{"compound": "Ama2 Sr2GeSe4(010) on P4/nmm LaOF(100), fit 2", "method": "ML-r2SCAN+rVV10 with HSE06 band edges", "valence offset (film less substrate) [eV]": 1.65}
{"compound": "MgGeAs2(101) [I-42d]/Bi2S3(100) [Pnma] junction", "method": "ML-r2SCAN+rVV10 with HSE06 band edges", "valence offset (film less substrate) [eV]": 1.22}